Predictions of a model fitted to DFT for materials that may not exist.

With ML-r2SCAN+rVV10, we obtain for S2F (#1) (T/K = 300) a heat capacity weighted anharmonic linewidth percent of frequency of 6.43.
Calculations on Ba5Re3O15(NO3) (#185) with ML-r2SCAN+U yield a mean field temperature of 11.7 K.
With ML-r2SCAN with spin–orbit coupling, we obtain for Cs3TiHg2F9 (#164) a conduction spin splitting of 0.0 meV.
Calculations on MnSnSe (#129) with ML-DFT-r2SCAN yield a hydrostatic bulk modulus of 50 GPa.
Calculations on Nd2Mg6Zn6PdPt (#139) with ML-DFT-r2SCAN yield a permittivity at 633 nm (ε1) of -10.3.
Calculations on FeCuZn2 (#123) with ML-DFT-r2SCAN yield a resistivity times mean free path of 11.9 ×10⁻¹⁶ Ω m².
With ML-DFT-r2SCAN, we obtain for Ca9Cr7Ge3N4 (#11) a reflectance (633 nm) of 40.6 %.
With ML-DFT-r2SCAN, we obtain for ErZrRh2 (#63) a universal anisotropy index of 0.48.